Machine-learning estimates, not calculations

Calculations on orthorhombic RuSb2 (010) with a CsCl-type PrHg (100) overlayer with ML-estimated r2SCAN+rVV10 (remark: this method failed a lab check: work of separation) yield an ideal work of separation of 2.42 J m-2. With ML-estimated r2SCAN+rVV10, we obtain for I4/mcm Hf2Si(001) on P63/mmc BaAgP(10-10) (remark: this method failed a lab check: work of separation) an ideal work of separation of 1.95 J m-2. With ML-estimated r2SCAN+rVV10, we obtain for cubic YB12 (110) with a cubic Nb3Pt (100) overlayer an ideal work of separation of 4.87 J m-2. Calculations on P63/mmc PtSb(10-10) on P4132 Nb3Al2C(110) with ML-estimated r2SCAN+rVV10 yield an ideal work of separation of 2.8 J m-2. Calculations on NiAl (110) in contact with MgWO4 (−111) with ML-estimated r2SCAN+rVV10 (remark: this method failed a lab check: a work of adhesion's change between two substrates) yield an ideal work of separation of 0.93 J m-2. Calculations on cubic MgAl2O4 (100) with a tetragonal ZnGeAs2 (100) overlayer with ML-estimated r2SCAN+rVV10 yield an ideal work of separation of 1.5 J m-2. Calculations on Cd (0001) in contact with CaSnO3 (001) with ML-estimated r2SCAN+rVV10 (remark: this method failed a lab check: a work of adhesion's change between two substrates) yield an ideal work of separation of 0.81 J m-2. With ML-estimated r2SCAN+rVV10, we obtain for P63/mmc Ru(10-11) on Pm-3m PrMg(111) an ideal work of separation of 3.69 J m-2. Calculations on Ir(111) on ReB2(11−20) (rhenium diboride structure) with ML-estimated r2SCAN+rVV10 (remark: this method has passed no lab check, and failed one on pairs that react) yield an ideal work of separation of 5.28 J m-2. Calculations on fcc Ag (100) with a cubic LiZn (100) overlayer with ML-estimated r2SCAN+rVV10 yield an ideal work of separation of 1.8 J m-2. With ML-estimated r2SCAN+rVV10, we obtain for cubic LaH2 (111) with a fcc Pd (111) overlayer an ideal work of separation of 3.56 J m-2. With ML-estimated r2SCAN+rVV10, we obtain for cubic Cu3Au (100) with a perovskite Ti3AlC (100) overlayer an ideal work of separation of 3.22 J m-2. Calculations on tetragonal V8N (110) with a bcc V (100) overlayer with ML-estimated r2SCAN+rVV10 yield an ideal work of separation of 5.25 J m-2. Calculations on I-42d CaGeN2(110) on P42/mnm TiO2(100) with ML-estimated r2SCAN+rVV10 yield an ideal work of separation of 1.25 J m-2. With ML-estimated r2SCAN+rVV10, we obtain for P4/mmm CuAu(001) on P-3m1 Ti2O(0001) an ideal work of separation of 4.03 J m-2. Calculations on cubic NaCl (100) with a tetragonal FeNi (001) overlayer with ML-estimated r2SCAN+rVV10 (remark: this method failed a lab check: work of separation) yield an ideal work of separation of 0.45 J m-2. With ML-estimated r2SCAN+rVV10, we obtain for Pd (001) in contact with Ta2O5 (111) (remark: this method failed a lab check: a work of adhesion's change between two substrates) an ideal work of separation of 1.11 J m-2. With ML-estimated r2SCAN+rVV10, we obtain for AuCu3-type TmIn3 (110) with a rutile IrO2 (110) overlayer an ideal work of separation of 3.59 J m-2. Calculations on fluorite CaF2 (111) with a monoclinic Nb2Se (100) overlayer with ML-estimated r2SCAN+rVV10 (remark: this method failed a lab check: work of separation) yield an ideal work of separation of 0.56 J m-2. With ML-estimated r2SCAN+rVV10, we obtain for Pm-3m LaB6(111) on Fm-3m CdF2(111) (remark: this method failed a lab check: work of separation) an ideal work of separation of 0.95 J m-2. With ML-estimated r2SCAN+rVV10, we obtain for orthorhombic Sb2Se3 (100) with a rhombohedral Bi (0001) overlayer (remark: this method failed a lab check: work of separation) an ideal work of separation of 0.27 J m-2. Calculations on Fm-3m LaBi(100) on Fm-3m ScS(100) with ML-estimated r2SCAN+rVV10 yield an ideal work of separation of 0.59 J m-2. Calculations on P63/mmc LaSeF(0001) on P63/mmc LiO(10-10) with ML-estimated r2SCAN+rVV10 yield an ideal work of separation of 1.14 J m-2. Calculations on tetragonal Cu2ZnGeSe4 (001) with a tetragonal ZrO2 (001) overlayer with ML-estimated r2SCAN+rVV10 yield an ideal work of separation of 0.42 J m-2. With ML-estimated r2SCAN+rVV10, we obtain for L12 Ni3Si (100) with a cubic LaCd (100) overlayer an ideal work of separation of 3.66 J m-2. Calculations on antiperovskite Ti3AlN (100) with a bcc Nb (100) overlayer with ML-estimated r2SCAN+rVV10 yield an ideal work of separation of 3.6 J m-2. Calculations on I4/mmm NbPd3(112) on F-43m BP(111)B with ML-estimated r2SCAN+rVV10 (remark: this method failed a lab check: work of separation) yield an ideal work of separation of 2.52 J m-2. Calculations on Imm2 SrSi6N8(010) on P2/c InNbO4(010) with ML-estimated r2SCAN+rVV10 yield an ideal work of separation of 1.57 J m-2. Calculations on P21/m Ta2Se3(10-1) on P-62m NaO(10-10) with ML-estimated r2SCAN+rVV10 (remark: this method failed a lab check: work of separation) yield an ideal work of separation of 0.78 J m-2. With ML-estimated r2SCAN+rVV10, we obtain for cubic ZrO2 (111) with an orthorhombic PbBr2 (001) overlayer an ideal work of separation of 0.39 J m-2. Calculations on monoclinic Ni3Sn4 (100) with a tetragonal Sn (100) overlayer with ML-estimated r2SCAN+rVV10 yield an ideal work of separation of 2.18 J m-2. With ML-estimated r2SCAN+rVV10, we obtain for P63/mmc NiSb(10-10) on Pm-3m HoTl(110) an ideal work of separation of 2.15 J m-2.